Values estimated by a neural network for materials that may not exist (not first-principles results).

Sr2ZnIn8 in P4/mmm by ML-r2SCAN -> bulk modulus 40.2 GPa
K<sub>3</sub>La<sub>2</sub>As<sub>3</sub>O<sub>12</sub> in #230 by ML-r2SCAN -> bulk modulus 63 GPa
Zr24Zn15Te5Ru4 in C2221 by ML-r2SCAN -> bulk modulus 115 GPa
EuIr in Pnma by ML-r2SCAN -> bulk modulus 81 GPa
La<sub>2</sub>ReIr<sub>3</sub>P<sub>4</sub> in #115 by ML-r2SCAN -> bulk modulus 184 GPa
Li<sub>2</sub>Ge<sub>2</sub>O<sub>5</sub> in #4 by ML-r2SCAN -> bulk modulus 54 GPa
Ca<sub>2</sub>P<sub>2</sub>Rh<sub>6</sub> in #14 by ML-r2SCAN -> bulk modulus 150 GPa
K<sub>2</sub>IrBr<sub>5</sub>·H<sub>2</sub>O in #62 by ML-r2SCAN -> bulk modulus 14.8 GPa
BaNi2Al9 in P6/mmm by ML-r2SCAN -> bulk modulus 84 GPa
Ag<sub>6</sub>Y<sub>2</sub>O in #12 by ML-r2SCAN -> bulk modulus 92 GPa
Y<sub>3</sub>FeO<sub>6</sub> in #36 by ML-r²SCAN+U -> bulk modulus 148 GPa
Nb2ZnC in P63/mmc by ML-r2SCAN -> bulk modulus 175 GPa